GaN (P63mc), vacancy on the nitrogen sublattice (V_N) | ML-HSE06 (remark: further charges may be stable) | acceptor level (0/-1) above E_v: 3.2 eV
Sc3Mo on SiO2 | ML-r²SCAN (remark: a learned potential made the glass; this method failed a lab check) | effective work function: 3.3 eV